Estimated by a model fitted to DFT

{"formula": "2H-MoS2", "sg": "No. 194", "case": "Fe-Zn pair (Fe_Mo–Zn_Mo)", "xc": "ML-predicted HSE", "binding energy (positive if they attract) (Fermi level at mid-gap) [eV]": -0.04}
{"formula": "tetragonal HfSiO4", "sg": "No. 141", "case": "Hf vacancy defect neighboring the vanadium interstitial", "xc": "ML-predicted HSE", "binding energy (positive if they attract) (Fermi level at the valence band's top) [eV]": 1.3}
{"formula": "gallium arsenide GaAs", "case": "Mo-Li pair (Mo_Ga–Li_i)", "xc": "surrogate HSE", "binding energy (positive if they attract) (Fermi level at the valence band's top) [eV]": -0.43}
{"formula": "gallium nitride GaN", "case": "Sr-Ti pair (Sr_Ga–Ti_Ga)", "xc": "ML-predicted HSE", "binding energy (positive if they attract) (Sr_Ga(-1) + Ti_Ga(+1) → Sr_Ga–Ti_Ga(0)) [eV]": 0.75}
{"formula": "aluminum nitride AlN", "case": "C-Ni pair (C_N–Ni_i)", "xc": "ML-predicted HSE", "remark": "shallow levels aren't counted", "transition level below conduction band (+1/0) [eV]": 3.52}
{"formula": "rutile SnO2", "case": "diffusion of Sn-site Fe via Sn vacancies, neutral", "xc": "ML-estimated r²SCAN", "migration barrier [eV]": 3.29}
{"formula": "α-quartz SiO2", "sg": "P3221", "case": "interstitial Cu next to interstitial Li", "xc": "estimated HSE", "remark": "shallow levels aren't counted", "transition level above valence band (+2/0) [eV]": 4.38}
{"formula": "CdTe", "sg": "F-43m", "case": "C migration by the interstitial mechanism, zinc-blende, charge -1", "xc": "ML-estimated r²SCAN", "migration barrier [eV]": 0.7}
{"formula": "3C-SiC", "sg": "F-43m", "case": "O on C's site next to interstitial Ni", "xc": "estimated HSE", "binding energy (positive if they attract) (O_C(0) + Ni_i(0) → O_C–Ni_i(0)) [eV]": 1.05}
{"formula": "zinc selenide ZnSe", "case": "Mg-Cu pair (Mg_Zn–Cu_i)", "xc": "estimated HSE", "binding energy (positive if they attract) (Mg_Zn(0) + Cu_i(+1) → Mg_Zn–Cu_i(+1)) [eV]": 0.15}
{"formula": "cubic Y2O3", "sg": "No. 206", "case": "C-Hf pair (C_O–Hf_Y)", "xc": "ML-HSE", "remark": "shallow levels aren't counted", "transition level below conduction band (+2/+1) [eV]": 2.85}
{"formula": "monoclinic HfO2", "case": "C-Si pair (C_Hf–Si_Hf)", "xc": "ML-HSE", "remark": "shallow levels aren't counted", "transition level above valence band (-4/-5) [eV]": 5.4}
{"formula": "monoclinic indium gallium zinc oxide InGaZnO4", "sg": "No. 10", "case": "Ag-Zn pair (Ag_Ga–Zn_Ga), long-range-ordered alloy", "xc": "ML-estimated HSE", "remark": "shallow levels aren't counted", "transition level above valence band (-1/-2) [eV]": 1.29}
{"formula": "cubic C", "sg": "No. 227", "case": "N-Te pair (N_C–Te_C)", "xc": "ML-estimated HSE", "binding energy (positive if they attract) (N_C(+1) + Te_C(0) → N_C–Te_C(+1)) [eV]": 3.15}
{"formula": "beta-Ga2O3", "sg": "No. 12", "case": "N-Co pair (N_O–Co_i)", "xc": "ML-estimated HSE", "remark": "shallow levels aren't counted", "transition level above valence band (+3/+2) [eV]": 0.89}
{"formula": "fluorite-type NiSi2", "case": "diffusion of Si-site Pt via Si vacancies", "xc": "ML-r²SCAN", "migration barrier [eV]": 1.89}